Estimates, from a fitted model

For each compound: ML-estimated rigidity modulus [GPa]; ML-estimated average volume per atom [Å³]; ML-estimated formation enthalpy [eV/atom]; ML-estimated bulk modulus K [GPa]
Na3Cu4As2F21 17.2 12.82 -2.3 30.7
Li3ErC 25.9 16.90 -0.17 43.4
LaAl0.1Ni4.9 60 14.39 -0.27 135
Ca0.12Sc0.198Mn2.43Al1.782Fe0.47Si3O12 95 9.91 -2.9 178
Si0.8Ni0.2 68 14.69 -0.16 133
FeAl2Se4 21.3 23.2 -0.9 40.6
InSbTe 15.1 32.4 -0.27 26.0
AlP2O (space group P63/mmc) 52 15.04 -1.3 80